Estimated by a model fitted to DFT

| compound | space group | system | method | remark | result |
|---|---|---|---|---|---|
| wurtzite gallium nitride | - | substitutional oxygen impurity at the nitrogen site neighboring the manganese interstitial (O_{N}–Mn_{i}) | ML-predicted HSE | - | association energy for O_{N} (q = +1) + Mn_{i} (q = +1) ⇌ (O_{N}–Mn_{i}) (q = +2) (energy released on pairing) -0.57 eV |
| c-boron nitride | - | substitutional germanium impurity at the boron site neighboring a substitutional sulfur impurity at the nitrogen site (Ge_{B}–S_{N}) | estimated HSE | shallow levels aren't counted | (2+/0) CTL above the VBM 3.98 eV |
| monoclinic hafnium oxide | - | substitutional molybdenum impurity at the hafnium site neighboring the manganese interstitial (Mo_{Hf}–Mn_{i}) | estimated HSE | - | association energy for Mo_{Hf} (q = +2) + Mn_{i} (q = +3) ⇌ (Mo_{Hf}–Mn_{i}) (q = +5) (energy released on pairing) -1.09 eV |
| anatase TiO2 | I41/amd | F on O's site next to interstitial Ni | ML-predicted HSE | - | association energy for F_{O} (q = +1) + Ni_{i} (q = +1) ⇌ (F_{O}–Ni_{i}) (q = +2) (energy released on pairing) -0.12 eV |
| diamond cubic silicon | - | substitutional gold neighboring the nitrogen interstitial (Au_{Si}–N_{i}) | ML-predicted HSE | - | association energy for Au_{Si} (q = 0) + N_{i} (q = +1) ⇌ (Au_{Si}–N_{i}) (q = +1) (energy released on pairing) 1.1 eV |
| rutile germanium dioxide | P4_2/mnm | substitutional boron impurity at the germanium site neighboring a substitutional indium impurity at the germanium site (B_{Ge}–In_{Ge}) | surrogate HSE | - | association energy for EF at the CBM (energy released on pairing) -0.09 eV |
| 4H-silicon carbide | P6_3mc | substitutional aluminum impurity at the silicon site neighboring the nitrogen interstitial (Al_{Si}–N_{i}) | estimated HSE | shallow levels aren't counted | (0/-) CTL above the VBM 1.71 eV |
| 2H-molybdenum disulfide | P6_3/mmc | substitutional carbon impurity at the sulfur site neighboring a substitutional gallium impurity at the molybdenum site (C_{S}–Ga_{Mo}) | estimated HSE | - | association energy for C_{S} (q = 0) + Ga_{Mo} (q = 0) ⇌ (C_{S}–Ga_{Mo}) (q = 0) (energy released on pairing) 0.78 eV |
| IGZO (InGaZnO4) | P2/m | substitutional calcium impurity at the gallium site neighboring a substitutional silicon impurity at the indium site (Ca_{Ga}–Si_{In}), chemically ordered alloy | estimated HSE | shallow levels aren't counted | (2+/+) CTL above the VBM 0.03 eV |
| tetragonal strontium titanate | I4/mcm | substitutional yttrium impurity at the titanium site neighboring the lithium interstitial (Y_{Ti}–Li_{i}) | estimated HSE | - | association energy for Fermi level at the host's own trapped hole's level (energy released on pairing) -0.12 eV |
| cubic diamond (carbon) | - | substitutional boron neighboring the nitrogen interstitial (B_{C}–N_{i}) | surrogate HSE | - | association energy for EF at the CBM (energy released on pairing) -0.93 eV |
| magnesium oxide (MgO) | Fm-3m | substitutional indium impurity at the magnesium site neighboring a substitutional sodium impurity at the magnesium site (In_{Mg}–Na_{Mg}) | ML-predicted HSE | - | association energy for neutral pair from neutral constituents (energy released on pairing) 6.2 eV |
| α-Al2O3 | R-3c | Zr on Al's site next to interstitial Cr | estimated HSE | shallow levels aren't counted | (3+/2+) CTL below the CBM 5.21 eV |
| baddeleyite (zirconia) | - | cobalt interstitial neighboring the nitrogen interstitial (Co_{i}–N_{i}) | ML-predicted HSE | shallow levels aren't counted | (2-/3-) CTL above the VBM 5.16 eV |
| β-gallium oxide | C2/m | substitutional arsenic impurity at the oxygen site neighboring an oxygen self-interstitial (As_{O}–O_{i}) | estimated HSE | shallow levels aren't counted | (3+/+) CTL above the VBM 2.02 eV |
| zircon (ZrSiO4) | - | substitutional magnesium impurity at the zirconium site neighboring a substitutional tantalum impurity at the zirconium site (Mg_{Zr}–Ta_{Zr}) | ML-predicted HSE | shallow levels aren't counted | (2-/3-) CTL below the CBM 0.04 eV |
| zinc-blende cadmium telluride | - | substitutional molybdenum impurity at the cadmium site neighboring a substitutional tungsten impurity at the cadmium site (Mo_{Cd}–W_{Cd}) | surrogate HSE | shallow levels aren't counted | (3+/2+) CTL above the VBM 0.14 eV |
| disilicon dinitride oxide (Si2N2O) | Cmc2_1 | substitutional calcium impurity at the silicon site neighboring a substitutional chlorine impurity at the nitrogen site (Ca_{Si}–Cl_{N}) | ML-estimated HSE | - | association energy for neutral pair from neutral constituents (energy released on pairing) 7.03 eV |
| wurtzite AlN | P63mc | vacancy of N next to a vacancy of N | ML-estimated HSE | - | association energy for V_{N} (q = +2) + V_{N} (q = +2) ⇌ (V_{N}–V_{N}) (q = +4) (energy released on pairing) -1.09 eV |
| CaF2 | Fm-3m | As on F's site next to P on Ca's site | ML-estimated HSE | - | association energy for EF at the CBM (energy released on pairing) 0.23 eV |
| silica (SiO2) | P3_221 | migration of the As_{O}–V_{O} pair, α-quartz, q = +1 | surrogate r²SCAN | - | migration barrier 3.91 eV |
| germanium-I | - | substitutional arsenic neighboring the cobalt interstitial (As_{Ge}–Co_{i}) | surrogate HSE | - | association energy for EF at the VBM (energy released on pairing) -0.38 eV |
| scandium oxide (Sc2O3) | Ia-3 | migration of the Y_{Sc}–V_{Sc} pair, bixbyite, q = -3 | estimated HSE | - | migration barrier 2.75 eV |
| zincite (zinc oxide) | - | substitutional copper impurity at the zinc site neighboring the chlorine interstitial (Cu_{Zn}–Cl_{i}) | estimated HSE | - | association energy for Cu_{Zn} (q = 0) + Cl_{i} (q = +1) ⇌ (Cu_{Zn}–Cl_{i}) (q = +1) (energy released on pairing) 0.41 eV |
| CuAu-I ordered In0.5Ga0.5As | P-4m2 | substitutional hafnium impurity at the indium site neighboring the nitrogen interstitial (Hf_{In}–N_{i}), chemically ordered alloy | estimated HSE | shallow levels aren't counted | (+/0) CTL above the VBM 0.09 eV |
| cubic gallium monoarsenide | - | complex of niobium incorporated on the gallium sublattice and bromine incorporated on the arsenic sublattice | ML-predicted HSE | - | association energy for Br_{As} (q = +2) + Nb_{Ga} (q = 0) ⇌ (Br_{As}–Nb_{Ga}) (q = +2) (energy released on pairing) 0.5 eV |
| wurtzite beryllium oxide | P6_3mc | substitutional indium impurity at the beryllium site neighboring a substitutional lanthanum impurity at the beryllium site (In_{Be}–La_{Be}) | ML-predicted HSE | - | association energy for In_{Be} (q = +1) + La_{Be} (q = +1) ⇌ (In_{Be}–La_{Be}) (q = +2) (energy released on pairing) -0.58 eV |
| cubic yttrium oxide | - | substitutional arsenic impurity at the oxygen site neighboring an oxygen self-interstitial (As_{O}–O_{i}) | surrogate HSE | - | association energy for As_{O} (q = +1) + O_{i} (q = 0) ⇌ (As_{O}–O_{i}) (q = +1) (energy released on pairing) 4.02 eV |
| TiC | Fm-3m | S migration by the vacancy mechanism, rock-salt, on C's site, paired with a vacancy of C | estimated r²SCAN | - | migration barrier 4.17 eV |
| zinc-blende aluminum arsenide | - | substitutional tin impurity at the aluminum site neighboring the hydrogen interstitial (Sn_{Al}–H_{i}) | surrogate HSE | - | association energy for Sn_{Al} (q = +1) + H_{i} (q = +1) ⇌ (Sn_{Al}–H_{i}) (q = +2) (energy released on pairing) -0.38 eV |
| YF3 | Pnma | As migration by the interstitial mechanism, orthorhombic, charge -1 | surrogate HSE | - | migration barrier 0.64 eV |